Formula & Space group & Theory & Drude plasma energy ħΩ_p [eV] \\
\hline
Zr10VFe8Co18 & C2/m & ML-r2SCAN & 2.33 \\
ScPd4Au2 & P1 & ML-r2SCAN & 3.65 \\